Rough figures, taken from calculations and perturbed at random

zinc-blende CdTe [F-43m], As on Te's site next to a vacancy of Cd by approximate HSE06 hybrid DFT (remark: As_Te–v_Cd(+3) can rearrange into a lower defect; As_Te–v_Cd(+2) can rearrange into a lower defect; As_Te–v_Cd can rearrange into a lower defect) => charge-state transition level (2+/3+) referenced to the VBM 0.47 eV
wurtzite aluminum nitride, Li<sub>Al</sub>-O<sub>N</sub> complex by approximate HSE06 hybrid DFT => charge-state transition level (0/+) referenced to the VBM 0.48 eV
o-hafnia [#29], Ti<sub>Hf</sub>-H<sub>i</sub> complex by approximate HSE06 hybrid DFT => charge-state transition level (0/+) referenced to the VBM 3.49 eV
InGaZnO<sub>4</sub> (IGZO) [#10], Ga<sub>Zn</sub>-O<sub>i</sub> complex, an ordered alloy by approximate HSE06 hybrid DFT => charge-state transition level (-/+) referenced to the VBM 2.29 eV
4H-silicon carbide [#186], Cl<sub>C</sub>-V<sub>C</sub> complex by approximate HSE06 hybrid DFT => charge-state transition level (2+/3+) referenced to the VBM 0.97 eV
bixbyite In2O3 [Ia-3], C on O's site next to Ti on In's site by approximate HSE06 hybrid DFT (remark: the host may rearrange around C_O–Ti_In(+5); C_O–Ti_In(+5) may not be converged) => charge-state transition level (2+/5+) referenced to the VBM 2.53 eV
wurtzite gallium(III) nitride [#186], O<sub>N</sub>-O<sub>N</sub> complex by approximate HSE06 hybrid DFT => charge-state transition level (0/2+) referenced to the VBM 3.18 eV
zircon-type hafnium orthosilicate, N<sub>O</sub>-H<sub>i</sub> complex by approximate HSE06 hybrid DFT (remark: N_O–H_i(+6) may not be converged; the host may rearrange around N_O–H_i(+6)) => charge-state transition level (2+/6+) referenced to the VBM 0.46 eV
C-type yttria, F<sub>O</sub>-N<sub>O</sub> complex by approximate HSE06 hybrid DFT (remark: F_O–N_O(+5) may not be converged) => charge-state transition level (3+/5+) referenced to the VBM 1.01 eV
α-aluminum oxide, C<sub>O</sub>-Ti<sub>Al</sub> complex by approximate HSE06 hybrid DFT (remark: C_O–Ti_Al(+7) may not be converged; C_O–Ti_Al(+5) may not be converged; the host may rearrange around C_O–Ti_Al(+7)) => charge-state transition level (5+/7+) referenced to the VBM 0.43 eV
gallium antimonide-I, Si<sub>Sb</sub>-V<sub>Ga</sub> complex by approximate HSE06 hybrid DFT (remark: Si_Sb–v_Ga can rearrange into a lower defect) => charge-state transition level (3-/2-) referenced to the VBM 0.37 eV
beta-Si3N4 [P63/m], C on N's site next to interstitial H by approximate HSE06 hybrid DFT => charge-state transition level (0/2+) referenced to the VBM -0.01 eV
α-quartz silicon dioxide [#154], C<sub>O</sub>-Ge<sub>Si</sub> complex by approximate HSE06 hybrid DFT (remark: C_O–Ge_Si can rearrange into a lower defect) => charge-state transition level (2-/-) referenced to the VBM 5.68 eV
wurtzite ZnO [P63mc], F on O's site next to Si on Zn's site by approximate HSE06 hybrid DFT (remark: F_O–Si_Zn(+1) has rearranged away from the named sites; at or just beyond a band edge in HSE06) => charge-state transition level (+/3+) referenced to the VBM 3.24 eV
ordered Hf<sub>0.5</sub>Zr<sub>0.5</sub>O<sub>2</sub> [#7], F<sub>O</sub>-N<sub>O</sub> complex, an ordered alloy by approximate HSE06 hybrid DFT => charge-state transition level (-/0) referenced to the VBM 4.87 eV
sinoite (disilicon dinitride oxide), Al<sub>Si</sub>-H<sub>i</sub> complex by approximate HSE06 hybrid DFT => charge-state transition level (0/+) referenced to the VBM 0.38 eV